Values estimated by a neural network (not calculations):

PbSnO3/LaSc0.25Y0.75O3 on BiAl0.25Sc0.75O3(001) | an ML model of a dielectric-dependent hybrid+SOC (remark: this method failed a lab check) | conduction band offset E_c(LaSc0.25Y0.75O3) − E_c(PbSnO3): 3.08 eV
Sr0.5Pb0.5HfO3/Ba0.5Sr0.5GeO3 heterostructure, strained to KTaO3 (001) | an ML model of a dielectric-dependent hybrid+SOC (remark: this method failed a lab check) | conduction band offset E_c(Ba0.5Sr0.5GeO3) − E_c(Sr0.5Pb0.5HfO3): -2.87 eV
KNbO3/BiAlO3 heterostructure, strained to Y0.5Bi0.5ScO3 (001) | an ML model of a dielectric-dependent hybrid+SOC (remark: this method failed a lab check) | conduction band offset E_c(BiAlO3) − E_c(KNbO3): 0.30 eV
SrZr0.75Sn0.25O3/KTaO3 heterostructure, strained to CaZrO3 (001) | an ML model of a dielectric-dependent hybrid+SOC (remark: this method failed a lab check) | conduction band offset E_c(KTaO3) − E_c(SrZr0.75Sn0.25O3): -2.25 eV